Estimated by a model fitted to DFT

* AlGaAs₂(100) [zincblende (110)] with a HfTe₃(001) overlayer: ML-predicted r2SCAN+rVV10 (remark: this method failed a lab check: work of separation) work of separation 0.45 J/m²
* LaNi₂(110) with a PdCu₃(110) overlayer: ML-predicted r2SCAN+rVV10 work of separation 3.75 J/m²
* In(101) coating on Pd₂Si(112̄1): ML-predicted r2SCAN+rVV10 (remark: this method has passed no lab check, and failed one on pairs that react) work of separation 1.82 J/m²
* WC(112̄0) with a TiIr₃(100) overlayer: ML-predicted r2SCAN+rVV10 work of separation 5.15 J/m²
* Ir(001) coating on LaAlO₃(101̄4): ML-predicted r2SCAN+rVV10 (remark: this method failed a lab check: a work of adhesion's change between two substrates) work of separation 1.76 J/m²
* Pa-3 PdAs2(100) on I4/mmm Ca4As2O(101): ML-predicted r2SCAN+rVV10 (remark: this method failed a lab check: work of separation) work of separation 1.22 J/m²
* P42/mnm TaO2(100) on P63/mmc Cd(10-10): ML-predicted r2SCAN+rVV10 work of separation 0.52 J/m²
* Im-3m Ta(110) on P3221 SiO2(01-11): ML-predicted r2SCAN+rVV10 (remark: this method failed a lab check: work of separation) work of separation 2.69 J/m²
* Cu(111) coating on Ta₂O₅(111): ML-predicted r2SCAN+rVV10 (remark: this method failed a lab check: a work of adhesion's change between two substrates) work of separation 0.93 J/m²
* R-3m Sr3V2O8(0001) on P-3m1 CaO2H2(0001): ML-predicted r2SCAN+rVV10 work of separation 0.78 J/m²
* SnTe(111) with a HoTl(111) overlayer: ML-predicted r2SCAN+rVV10 (remark: this method failed a lab check: work of separation) work of separation 1.9 J/m²
* K₃OI(100) with a SiS₂(110) overlayer: ML-predicted r2SCAN+rVV10 work of separation 0.44 J/m²
* Zn(0001) coating on ReB₂(101̄0): ML-predicted r2SCAN+rVV10 (remark: this method has passed no lab check, and failed one on pairs that react) work of separation 2.76 J/m²
* Pm-3m MgAg(100) on Fm-3m NiSi2(111): ML-predicted r2SCAN+rVV10 work of separation 2.04 J/m²
* Mo₂N(001) with a FeCo(110) overlayer: ML-predicted r2SCAN+rVV10 work of separation 3.57 J/m²
* I4/mmm In(001) on Fddd TiSi2(010): ML-predicted r2SCAN+rVV10 work of separation 1.63 J/m²
* Pa-3 CuS2(110) on Pnma LaScO3(001): ML-predicted r2SCAN+rVV10 (remark: this method failed a lab check: work of separation) work of separation 1.37 J/m²
* R-3m Ti5Al2C3(0001) on Pmc21 AlGaN2(010) [wurtzite (10-10)]: ML-predicted r2SCAN+rVV10 (remark: this method failed a lab check: work of separation) work of separation 4.03 J/m²
* P21212 Pd7Se4(010) on Pbcn Mo2C(010): ML-predicted r2SCAN+rVV10 work of separation 3.56 J/m²
* Pm-3m VIr3(111) on Fd-3m LaNi2(111): ML-predicted r2SCAN+rVV10 work of separation 3.65 J/m²
* Pm-3m KMgF3(110) on Fm-3m BaO(100): ML-predicted r2SCAN+rVV10 work of separation 0.4 J/m²
* Ti₅Si₄(101) with a VB₂(101̄2) overlayer: ML-predicted r2SCAN+rVV10 work of separation 4.06 J/m²
* ScAs(100) with a NdCd(110) overlayer: ML-predicted r2SCAN+rVV10 work of separation 1.46 J/m²
* Ta(110) with a TiSi₂(010) [Cmcm] overlayer: ML-predicted r2SCAN+rVV10 work of separation 4.82 J/m²